## SrHf$_{2}$Zn$_{4}$N$_{6}$ (R3m)
ML-HSE06 hybrid DFT results
high-frequency dielectric constant: 6.68

## Tc in Pt at 750 K
ML-r2SCAN meta-GGA results
ΔG$_{seg}$ at grain boundaries: 0.02 eV